Estimates, from a fitted model

ML-estimated bandgap [eV]
Gd2Cs2Ta2Se9, 1.46
Tm0.92Mn1.08O3, 1.21
CsAl(SO3)2 (Pnma), 6.56
Na3Ta2AsS11 (Cc), 2.19
Mg0.74Zn0.26O, 5.66
RbNb3(TeBr6)2, 1.50
PNTe, 2.06
Zn0.74Mn0.26Ga2Se4, 2.41
Si0.94Ge0.06O2, 8.08
CsHoCdS3, 3.21
Lu2O2.85Se0.15, 4.97
Sr3W2TeO9, 2.64
LuB3S6, 2.74
NaGa0.94In0.06Ge3Se8, 2.36
Ba8As4O17 (Cm), 5.02
Ba2NiTe0.99Se0.01S6, 1.27